Compound  Space group  Theory  ion-clamped dielectric constant
Ca4YGa2As3S6  P-1, #2  ML-r2SCAN and r2SCAN+rVV10  7.42